{"formula": "Bi1 Ca5 Mn2", "sg": "I4/mcm", "xc": "ML-r²SCAN", "volume-specific absorption cross-section σ_abs/V of a small sphere in H₂O (700–1350 nm) [μm²/μm³]": 7.75}